At the ML-r2SCAN+rVV10 level, PbS(100) grown on Ge2Sb2Te5(0001) (remark: this method failed a lab check) shows an interfacial work of separation of 0.38 J/m^2.
At the ML-r2SCAN+rVV10 level, Tl2CeSbSe4 (space group P2/m) shows a CBM effective mass of 0.268 m0.
At the ML-r2SCAN level, the a-SiO2/a-HfO2 interface with BO_x interlayer (B dose 10.9×10¹⁴ cm⁻²) (remark: a learned potential made the glass; this method failed a lab check; the HfO2 is largely crystalline) shows a change in threshold voltage of -0.140 V.
At the ML-r2SCAN level, CsNaTe (space group P2_1/m) shows a shear modulus G of 7.5 GPa.
According to ML-r2SCAN+rVV10, C13Co35H52 glass (1.970 g/cm3) (remark: a learned potential made the glass) has an elastic modulus of 121 GPa.
According to ML-r2SCAN+rVV10, In0.78Ga0.1Zn0.06Sn0.06O1.5 glass (remark: a learned potential made the glass) has a gravimetric density of 6.69 g cm⁻³.
According to ML-r2SCAN, Cu7Ni3Zn4 (space group I4/mmm) has a predicted band gap of 0.00 eV.
At the ML-r2SCAN level, La2AgF8 (space group C2/m) shows a hole eff. mass of 11.8 m0.
At the ML model of a learned potential level, SiAlScLaOxNy glass (Si:Al:Sc:La = 52:22:21:5, O:N = 79:21) shows a specific mass of 3.11 g cm⁻³.
At the ML-HSE06 level, Dy2Ni2RbS4 (space group Amm2) (remark: 4f levels left out) shows a predicted band gap of 0.60 eV.
According to ML-r2SCAN, Lu3Si5 on CdSe(10-10) has a specific interface energy γi of -0.64 J/m^2.
At the ML-r2SCAN+rVV10 with HSE06 band edges level, Pb(111) on ThO2(110) (fluorite structure) shows an n-type SBH of 3.09 eV.